Learned estimates of DFT results.

Formula, Symmetry, Case, Theory, Heat of solution from its element [eV]
rhenium (Re), "P63/mmc, no. 194", dilute Au solute, ML-r²SCAN, 1.18
zirconium (Zr), "Im-3m, no. 229", dilute Mo solute, ML-r²SCAN, 0.86
body-centered cubic titanium, -, dilute Cr solute, ML-r²SCAN, 0.29
face-centered cubic magnesium, -, dilute Ti solute, ML-r²SCAN, 0.76